Estimates, from a fitted model

# ML-estimated high-frequency dielectric constant; ML-estimated modulus of compression [GPa]; ML-estimated static dielectric constant
Li7 N4 Ta1 4.61, 79, 13
Br1 Cl9 Cr3 Na1 3.54, 19.3, 5.4
Fe1 K1 Mo2 O8 (#164) 3.74, 31.1, 9
Al2 Cs1 F7 1.94, 44.5, 5.8
Ru$_{0.97}$Se$_{0.02}$S$_{1.98}$ 13.2, 191, 17
BaNiP2F14 1.86, 26.5, 4.2
Ba3 Ca1 O12 Ti4 (#204) 5.4, 138, 420
In$_{1.4}$Cu$_{0.6}$Se$_{2.1}$ 7.6, 47.8, 12
LiPdBr3 4.30, 17.0, 6.9
Zr0.06Hf0.94N1.33 9.5, 233, 47
Cs1 Mo2 O8 Yb1 3.35, 49.2, 10
zirconium nitride fluoride 5.2, 167, 19
Cr1 Sb1 Se2 Te1 16.9, 40.6, 32